formula; symmetry; theory; average sound velocity [km s⁻¹]
Co2Ti3Mo(PO4)6; R3, No. 146; ML-r2SCAN+U; 4.5